Estimates, from a fitted model

Near room temperature, the ML-estimated band gap E_g of Sc2ZnS3.37Se0.63 is 1.7 eV.

Specification: ML-estimated band gap E_g of SiAg2HgS4, 1.29 eV

The ML-estimated fundamental gap of Pr2SrAl2O7 is of order 4.83 eV.

In1.16Ga0.84CuS3.5: ML-estimated fundamental band gap = 1.7 electron volts